Machine-learning estimates, not calculations

Crystal, Method, Remark, Work of separation [J/m²]
BaNb7O9(001) [P4/mmm]/YSF(10-10) [P63/mmc] interface, ML-estimated r²SCAN+rVV10, this method failed a lab check: work of separation, 0.8
Cs(110) [Im-3m]/Ba2Nb5O9(001) [P4/mmm] interface, ML-estimated r²SCAN+rVV10, -, 0.78
Pt3Ge(101) [I4/mcm]/TaTe2(20-1) [C2/m] interface, ML-estimated r²SCAN+rVV10, -, 1.15
Ta5B6(010) [Cmmm]/CdS(110) [F-43m] interface, ML-estimated r²SCAN+rVV10, this method failed a lab check: work of separation, 1.68
MgB9N(0001) [R-3m]/Li3Sb(111) [Fm-3m] interface, ML-estimated r²SCAN+rVV10, -, 0.84
ZrS3(001) [P21/m]/BiO2(100) [C2/c] interface, ML-estimated r²SCAN+rVV10, -, 0.21
Ti2GaN(10-10) [P63/mmc]/Ir(100) [Fm-3m] interface, ML-estimated r²SCAN+rVV10, -, 3.66
LaNi2(100) [Fd-3m]/GdAlO3(100) [Pnma] interface, ML-estimated r²SCAN+rVV10, this method failed a lab check: work of separation, 1.75